# A fitted model's guesses for real and hypothetical materials (not calculations)

When Cd6HgMg3Te28Zn18 [R3] is calculated with ML-r2SCAN and r2SCAN+rVV10, the high-frequency dielectric constant ε_∞ is 7.51. We ran ML-r2SCAN+U on C5H8N2O2 [Pnma] (300 K) and found that its κ_L (isotopically pure) is 1.68 W/(m·K). We ran ML-r²SCAN on Sr2Pd3Au [R-3m] and found that its formation energy from the elements is -0.70 eV per atom. When Fe0.88Mg0.05B0.07 glass is calculated with ML-r²SCAN (remark: a learned potential made the glass), the mass density (ρ) is 7.15 g/cm³.